formula  theory  remark  electron barrier from the first layer into the second [eV]
PbHf0.5Ge0.5O3/SrZr0.25Ti0.75O3 on SrTiO3(001)  an ML model of a dielectric-dependent hybrid with spin–orbit coupling  this method failed a lab check  -0.28
PbSn₀.₇₅Zr₀.₂₅O₃/La₀.₅Y₀.₅Sc₀.₅Lu₀.₅O₃ heterojunction grown on KTaO₃(001)  an ML model of a dielectric-dependent hybrid with spin–orbit coupling  this method failed a lab check  3.06
Sr₀.₅Ca₀.₅Hf₀.₅Sn₀.₅O₃/BiScO₃ heterojunction grown on LaGa₀.₂₅Sc₀.₇₅O₃(001)  an ML model of a dielectric-dependent hybrid with spin–orbit coupling  this method failed a lab check  -1.71
PbSnO₃/PbGeO₃ heterojunction grown on PbSnO₃(001)  an ML model of a dielectric-dependent hybrid with spin–orbit coupling  this method failed a lab check  -1.91
Na₀.₅K₀.₅TaO₃/BiAlO₃ heterojunction grown on SrTiO₃(001)  an ML model of a dielectric-dependent hybrid with spin–orbit coupling  this method failed a lab check  -0.51
Pb₀.₅Ba₀.₅ZrO₃/BaGe₀.₅Sn₀.₅O₃ heterojunction grown on SrGeO₃(001)  an ML model of a dielectric-dependent hybrid with spin–orbit coupling  this method failed a lab check  -2.52
LaScO3/LaAl0.25Sc0.75O3 on PrScO3(001)  an ML model of a dielectric-dependent hybrid with spin–orbit coupling  this method failed a lab check  0.06
AgNbO₃/SrTiO₃ heterojunction grown on LaAlO₃(001)  an ML model of a dielectric-dependent hybrid with spin–orbit coupling  this method failed a lab check  0.71